Surrogate-model predictions for known or invented materials

CsAgClF in P63mc by ML-r2SCAN+rVV10 shifted to the HSE06 gap -> index of refraction at 589 nm for light polarized perpendicular to the c-axis 1.7
Sr3U2P6 in C2/m by ML-DD-r2SCANH with spin-orbit coupling -> lowest direct band-to-band transition energy minus band gap in DD-r2SCANH 0.05 eV
MnHf2Se6 in C2/m by ML-r2SCAN+rVV10 -> Debye temp. 184 K
Cs4OF2 in P-421m by ML-r2SCAN+rVV10 -> energy separation ΔE to the next valence band 0.00 eV